Values estimated by a neural network for possibly hypothetical materials (not calculations).

amorphous Fe24B52Co24 by ML-r2SCAN (remark: a learned potential made the glass) → dens. 6.86 g/cm^3
melt-quenched amorphous Si-Ta-O-N (cation ratio Si:Ta = 89:11, N/(N+O) = 0.48) by ML-r2SCAN+rVV10 (remark: a learned potential made the glass) → dens. 3.54 g/cm^3
melt-quenched amorphous B₀.₄₇Hf₀.₄₈Si₀.₀₅Ox by ML-r2SCAN+rVV10 (remark: a learned potential made the glass) → dens. 5.97 g/cm^3
melt-quenched amorphous Zr₀.₅₅W₀.₄₅Ox by ML-r2SCAN+rVV10 (remark: a learned potential made the glass) → dens. 5.68 g/cm^3
melt-quenched amorphous Ge–As–S (24 at.% Ge, 48 at.% As and 28 at.% S) by ML-r2SCAN+rVV10 (remark: a learned potential made the glass) → dens. 4.10 g/cm^3
melt-quenched amorphous La₀.₄₉Zr₀.₄₁Ta₀.₁Ox by ML-r2SCAN+rVV10 (remark: a learned potential made the glass) → dens. 6.18 g/cm^3
melt-quenched amorphous Si-Hf-Al-O-N (cation ratio Si:Hf:Al = 62:27:11, N/(N+O) = 0.36) by ML-r2SCAN+rVV10 (remark: a learned potential made the glass) → dens. 4.73 g/cm^3
melt-quenched amorphous Hf₀.₆₄Si₀.₂₆Y₀.₁Ox by ML-r2SCAN+rVV10 (remark: a learned potential made the glass) → dens. 7.18 g/cm^3
melt-quenched amorphous Zn₀.₆₅Ga₀.₁₉Hf₀.₀₈In₀.₀₈Ox by ML-r2SCAN+rVV10 (remark: a learned potential made the glass) → dens. 6.06 g/cm^3
a-Mo–W–Ti–B (45 at.% Mo, 14 at.% W, 8 at.% Ti and 33 at.% B) by ML-r2SCAN (remark: a learned potential made the glass) → dens. 9.90 g/cm^3
melt-quenched amorphous Al₀.₅₇Zr₀.₂₄La₀.₁₉Ox by ML-r2SCAN+rVV10 (remark: a learned potential made the glass) → dens. 4.52 g/cm^3
melt-quenched amorphous TiNbWOx (Ti:Nb:W = 80:11:9) by ML-r2SCAN+rVV10 (remark: a learned potential made the glass) → dens. 4.34 g/cm^3
melt-quenched amorphous Si-Mg-O-N (cation ratio Si:Mg = 91:9, N/(N+O) = 0.16) by ML-r2SCAN+rVV10 (remark: a learned potential made the glass) → dens. 2.45 g/cm^3
a-W–Al–Zr–Si (39 at.% W, 36 at.% Al, 9 at.% Zr and 16 at.% Si) by ML-r2SCAN (remark: a learned potential made the glass) → dens. 9.72 g/cm^3
melt-quenched amorphous Sr₀.₂₉Si₀.₂₆W₀.₂₃Al₀.₂₂Ox by ML-r2SCAN+rVV10 (remark: a learned potential made the glass) → dens. 4.23 g/cm^3
melt-quenched amorphous Ga-Mg-B-O-N (cation ratio Ga:Mg:B = 58:36:6, N/(N+O) = 0.09) by ML-r2SCAN+rVV10 (remark: a learned potential made the glass) → dens. 4.34 g/cm^3
melt-quenched amorphous Te₀.₄₆Ge₀.₃₈Ti₀.₁₃Nb₀.₀₃Ox by ML-r2SCAN+rVV10 (remark: a learned potential made the glass) → dens. 4.81 g/cm^3
melt-quenched amorphous Zn₀.₅₈Sn₀.₂₇Ge₀.₁₅Ox by ML-r2SCAN+rVV10 (remark: a learned potential made the glass) → dens. 5.77 g/cm^3
amorphous Ge12Se39Te49 by ML-r2SCAN+rVV10 (remark: a learned potential made the glass) → dens. 5.04 g/cm^3
amorphous Al88Ti12 oxide by ML-r2SCAN+rVV10 (remark: a learned potential made the glass) → dens. 3.29 g/cm^3
melt-quenched amorphous Si-Al-O-N (cation ratio Si:Al = 80:20, N/(N+O) = 0.05) by ML-r2SCAN+rVV10 (remark: a learned potential made the glass) → dens. 2.35 g/cm^3
melt-quenched amorphous niobium-tellurium (20 at.% Nb and 80 at.% Te) by ML-r2SCAN+rVV10 (remark: a learned potential made the glass) → dens. 5.58 g/cm^3
melt-quenched amorphous In–Ge–Te (39 at.% In, 29 at.% Ge and 32 at.% Te) by ML-r2SCAN+rVV10 (remark: a learned potential made the glass) → dens. 5.95 g/cm^3
amorphous Ni45Ge38Si15La2 oxynitride with 11% N by ML-r2SCAN+rVV10 (remark: a learned potential made the glass) → dens. 4.49 g/cm^3
amorphous Hf65Ni22Ti13 oxide by ML-r2SCAN+rVV10 (remark: a learned potential made the glass) → dens. 8.35 g/cm^3
melt-quenched amorphous As–Te–Se (9 at.% As, 79 at.% Te and 12 at.% Se) by ML-r2SCAN+rVV10 (remark: a learned potential made the glass) → dens. 5.54 g/cm^3
melt-quenched amorphous Ge–As–Se (46 at.% Ge, 26 at.% As and 28 at.% Se) by ML-r2SCAN+rVV10 (remark: a learned potential made the glass) → dens. 4.90 g/cm^3
melt-quenched amorphous Al–In–Sb–Se (22 at.% Al, 5 at.% In, 9 at.% Sb and 64 at.% Se) by ML-r2SCAN+rVV10 (remark: a learned potential made the glass) → dens. 4.41 g/cm^3
melt-quenched amorphous Sn₀.₄₁Al₀.₃₄Si₀.₂₅Ox by ML-r2SCAN+rVV10 (remark: a learned potential made the glass) → dens. 4.47 g/cm^3
melt-quenched amorphous Ta-Si-Ca-O-N (cation ratio Ta:Si:Ca = 43:40:17, N/(N+O) = 0.35) by ML-r2SCAN+rVV10 (remark: a learned potential made the glass) → dens. 5.71 g/cm^3
amorphous Mg55Si41Sr4 oxynitride with 33% N by ML-r2SCAN+rVV10 (remark: a learned potential made the glass) → dens. 2.98 g/cm^3
amorphous Ga47As32Fe21 oxide by ML-r2SCAN+rVV10 (remark: a learned potential made the glass) → dens. 4.72 g/cm^3